All values below are estimates from a machine-learned model of what the named method would give, not calculations or measurements. Some random noise has been added.

The table lists the surrogate HSE06 neutral binding energy (referenced to the two isolated neutral defects, positive if pairing is favoured) for a single Pd atom replacing Ge and an interstitial F atom side by side in germanium as 1.1 eV.
The surrogate HSE06 result for the pair binding energy of the 1NN complex of the Y monovacancy with the Se-on-O substitution in bixbyite Y2O3 (remark: all defects neutral) is 3.5 eV.
The surrogate HSE06 data give the neutral-pair binding energy for the first-neighbour pair formed by As substituting for O and Ca substituting for Sr in tetragonal SrTiO3 as 0.7 eV.
The short answer is that the surrogate r2SCAN interface segregation energy for an extra Hf atom between lattice sites at an interface site in the CuS2/Si(110) stack (remark: an idealized interface) is -5.47 eV.
Going by surrogate r2SCAN+rVV10, the interfacial work of separation for the Sn(100)/C40-type TaSi2(10-11) boundary decorated with 1.4e15 B atoms per square centimetre (remark: this method has passed no lab check, and failed one on pairs that react) should be 1.0 J/m².
Our surrogate r2SCAN estimate of the dopant segregation energy for Cr at an interstitial site at the plane of contact between Yb3Ge5 and Si(111) (remark: an idealized interface) is -0.6 eV.
Here the pair binding energy for an extra Ta atom between lattice sites paired with the Hf_i defect at nearest-neighbour distance in silicon (remark: all defects neutral) is given by surrogate HSE06 as 1.7 eV.
Property: pair dissociation energy (energy needed to split the neutral pair into isolated neutral defects); system: the Sb_S substitutional defect paired with the Na adatom at nearest-neighbour distance in monolayer WS2; surrogate HSE06 value: 2.08 eV.
The surrogate HSE06 value of the neutral-pair binding energy for Ta at a site normally held by Si in the first coordination shell of one Ag atom in an interstitial position in β-Si3N4 is 0.89 eV.
Turning to interstitial Pt at the interface of Ge(001) with an overlayer of Rh (remark: an idealized interface), the surrogate r2SCAN bulk-to-interface segregation energy amounts to about -1.4 eV.
The surrogate HSE06 number for the pairwise binding energy of the nearest-neighbour pair of Cu substituting for Si and the Si monovacancy in SiGe (remark: all defects neutral) is 1.3 eV.
We report the surrogate r2SCAN dopant segregation energy (best interface site relative to the semiconductor interior, negative if the interface is preferred) for S substituting for Si at an interface site in the Hf2Au (relaxed from COD 1510176)/SiGe(110) stack (remark: an idealized interface) as -3.4 eV.
